C9H23N3Si (space group P1) / ML-r²SCAN+rVV10 / electron effective mass m* 1.61 m_e
rhombohedral PdPtAgGa (space group R3) / ML-r2SCAN meta-GGA (remark: without LO-TO splitting) / highest-frequency Γ mode without LO–TO splitting 216 1/cm
Li2BaZn (space group Pmmn), (010) surface / ML-r2SCAN meta-GGA / work function φ 2.44 eV
CaSbF7 (space group P-1), at 300 K / ML-r2SCAN meta-GGA / phonon thermal conductivity of the isotopically pure crystal 0.94 W/mK
monoclinic KNaCuP (space group P2₁/m), Cu(K) defect, defect formation energy minimized over growth conditions / ML-r²SCAN with HSE06 band edges (remark: further charges may be stable) / midgap formation energy 1.05 eV
amorphous SiO₂/HfO₂ with a mixed-oxide dipole layer (75% V, 25% In) / ML-r2SCAN meta-GGA (remark: a learned potential made the glass; this method failed a lab check; the HfO2 is largely crystalline) / threshold-voltage change (ΔVTH) -0.179 V
Fd-3m LiGa(110) on F-43m BAs(111)A, fit 2 / ML-r²SCAN+rVV10 with HSE06 band edges (remark: this method failed a lab check) / barrier height ΦBn 1.24 eV
NiSi₂(110) [Fm3̄m]/NaYS₂(101̄4) [R3̄m] stack, lattice match 2 / ML-r²SCAN+rVV10 with HSE06 band edges (remark: this method failed a lab check) / barrier height ΦBn 1.15 eV
melt-quenched amorphous C₀.₆Ti₀.₄ (density 2.627 g/cm³) / ML-r²SCAN+rVV10 (remark: a learned potential made the glass) / energy of formation -0.17 eV atom⁻¹
columbite-type FeTa₂O₆, V(O) migration, ion charge: -2, path: the easiest / ML-r²SCAN on a learned potential's paths / activation barrier for hopping 1.22 eV
triclinic C₁₇H₁₅NO₂S (space group P1̄) / ML-r2SCAN meta-GGA / lattice contribution to the thermal conductivity at 300 K (directional average, single isotope per element, r2SCAN + BTE) 1.44 W/mK
rhombohedral Ni₆La₂O₉ (space group R3̄), (112̄0) surface / ML-r²SCAN+U / IP 4.88 eV